Estimates, from a fitted model

Columns: ML-estimated heat of formation [eV/atom]; ML-estimated total thermal conductivity [W/(m K)]; ML-estimated Debye temperature [K]; ML-estimated bulk modulus B [gigapascals]
Ti2.01Mn0.99, -0.14, 20.7, 427, 130
ZnH12Cl2O6, -1.1, 1.51, 323, 23
Rb2NaBiCl6, -1.7, 0.51, 179, 19
LaLi3Te3O6, -1.9, 1.86, 295, 56
Rh3Pt2Er3Gd4, -0.9, 9.0, 175, 90
TaCaKO4, -3.1, 2.49, 395, 90
Mo5Mn3, 0.01, 13.3, 407, 230
KSe, -1.1, 1.10, 188, 18
IrSiO4, -1.9, 17.1, 519, 230
FeGa2 (P4/mmm), -0.16, 4.74, 398, 120
V2B, -0.60, 59, 788, 240
Al12V (I4/mmm), -0.11, 23.2, 441, 90
CdZrO3, -2.8, 5.2, 432, 160
TeCl2 (tellurium dichloride), -0.51, 1.22, 148, 15
Cr5F3, -1.4, 5.0, 411, 100
Zn3K2O4, -1.7, 3.95, 371, 75